Values estimated by a neural network for materials that may not exist

ML-r2SCAN with HSE06 band edges run on BaHf2F10 in C2/c, Ti on Hf's site (remark: further charges may be stable) finished: (+/0) CTL above the VBM = 1.7 eV
ML-HSE06 run on Mg3BeTe4 in I-42m, Al on Be's site (remark: further charges may be stable) finished: (+/0) CTL above the VBM = 2.8 eV
ML-HSE06 run on monoclinic InAl₇N₈ in #8, Cr_Al (remark: further charges may be stable) finished: (+/0) CTL above the VBM = 2.1 eV
ML-r2SCAN with HSE06 band edges run on fergusonite HoTaO₄ in #15, N_O (remark: further charges may be stable; 4f levels left out) finished: (+/0) CTL above the VBM = 1.7 eV
ML-HSE06 run on tetragonal TbSF in #129, Hᵢ (remark: further charges may be stable; 4f levels left out) finished: (+/0) CTL above the VBM = 2.2 eV
ML-r2SCAN with HSE06 band edges run on monoclinic Ca₂Ta₂O₇ in #12, Mn_Ta (remark: further charges may be stable) finished: (+/0) CTL above the VBM = 1.5 eV
ML-r2SCAN with HSE06 band edges run on orthorhombic MgAl₂O₄ in #62, H_O (remark: further charges may be stable) finished: (+/0) CTL above the VBM = 5.6 eV
ML-HSE06 run on BeCl2 in Ibam, Se on Cl's site (remark: further charges may be stable) finished: (+/0) CTL above the VBM = 1.6 eV
ML-HSE06 run on rhombohedral RbDyS₂ in #166, Br_S (remark: further charges may be stable; 4f levels left out) finished: (+/0) CTL above the VBM = 3.2 eV
ML-DD-RSH-CAM run on Cu2HgSiS4 in Pmn21, Ba on Cu's site (remark: further charges may be stable) finished: (+/0) CTL above the VBM = 2.1 eV
ML-DD-RSH-CAM run on tetragonal CoNi₇F₁₆ in #129, V_F (remark: further charges may be stable) finished: (+/0) CTL above the VBM = 5.1 eV
ML-r2SCAN+rVV10 with HSE06 band edges run on Pd3Pt2S8 in P-3m1, interstitial S (remark: further charges may be stable) finished: (+/0) CTL above the VBM = 0.6 eV
ML-HSE06 run on monoclinic CuPt₂S₄ in #10, N_S (remark: further charges may be stable) finished: (+/0) CTL above the VBM = 0.1 eV
ML-DD-RSH-CAM run on triclinic Ca₅Si₅P₆N₄ in #2, Si_Ca (remark: further charges may be stable) finished: (+/0) CTL above the VBM = 1.2 eV
ML-DD-RSH-CAM run on Zn3WO6 in R-3, interstitial Zn (remark: further charges may be stable) finished: (+/0) CTL above the VBM = 4.7 eV
ML-HSE06 run on celsian-type BaAl₂Ge₂O₈, Sb_Ge (remark: further charges may be stable) finished: (+/0) CTL above the VBM = 3.8 eV
ML-HSE06 run on C12H17NS in P21, La on H's site (remark: further charges may be stable) finished: (+/0) CTL above the VBM = 2.2 eV
ML-HSE06 run on KTbS2 in R-3m, O on S's site (remark: further charges may be stable; 4f levels left out) finished: (+/0) CTL above the VBM = 0.1 eV
ML-DD-RSH-CAM run on triclinic CaZrGeO₅ in #2, I_O (remark: further charges may be stable) finished: (+/0) CTL above the VBM = 5.9 eV
ML-DD-RSH-CAM run on Zn4P6N12S in I-43m, interstitial S (remark: further charges may be stable) finished: (+/0) CTL above the VBM = 2.1 eV
ML-HSE06 run on tetragonal Cs₂SrBr₂Cl₂ in #139, Clᵢ (remark: further charges may be stable) finished: (+/0) CTL above the VBM = 1.3 eV
ML-DD-RSH-CAM run on orthorhombic AgCuZrS₃ in #62, Cl_S (remark: further charges may be stable) finished: (+/0) CTL above the VBM = 1.4 eV
ML-r2SCAN with HSE06 band edges run on monoclinic Ge(SeO₃)₂ in #14, N_O (remark: further charges may be stable) finished: (+/0) CTL above the VBM = 1.3 eV
ML-r2SCAN with HSE06 band edges run on tetragonal CsNa₂Cd₂F₇ in #139, Fᵢ (remark: further charges may be stable) finished: (+/0) CTL above the VBM = 0.5 eV
ML-r2SCAN with HSE06 band edges run on rhombohedral Ba₉Y₂Si₆O₂₄ in #148, Yᵢ (remark: further charges may be stable) finished: (+/0) CTL above the VBM = 5.5 eV
ML-r2SCAN with HSE06 band edges run on triclinic LiBiP₂S₆ in #2, Bi_P (remark: further charges may be stable) finished: (+/0) CTL above the VBM = 0.6 eV
ML-r2SCAN+rVV10 with HSE06 band edges run on orthorhombic Cs₂Se₃ in #36, Liᵢ (remark: further charges may be stable) finished: (+/0) CTL above the VBM = 1.4 eV
ML-HSE06 run on tetragonal BaNd₂CoS₅ in #140, V_S (remark: further charges may be stable; 4f levels left out) finished: (+/0) CTL above the VBM = 1.9 eV
ML-HSE06 run on Sr3Ga2P4 in C2/c, Nd on Sr's site (remark: further charges may be stable; 4f levels left out) finished: (+/0) CTL above the VBM = 1.6 eV
ML-HSE06 run on monoclinic LaTa₃O₉ in #12, Cl_O (remark: further charges may be stable) finished: (+/0) CTL above the VBM = 3.8 eV
ML-HSE06 run on triclinic Mg₂Be₂ZnCdSb₄ in #2, Sbᵢ (remark: further charges may be stable) finished: (+/0) CTL above the VBM = 0.2 eV
ML-HSE06 run on cubic MgCd₃O₄ in #215, Pr_Cd (remark: further charges may be stable; 4f levels left out) finished: (+/0) CTL above the VBM = 1.8 eV